Machine-learning estimates, not calculations

{"compound": "film of tetragonal NbGa3 (112) on tetragonal Fe2B (001)", "method": "ML-estimated r2SCAN+rVV10", "separation work [J m-2]": 4.1}
{"compound": "film of cubic Ti3AlC (100) on cubic SnTe (100)", "method": "ML-estimated r2SCAN+rVV10", "remark": "this method failed a lab check: work of separation", "separation work [J m-2]": 1.8}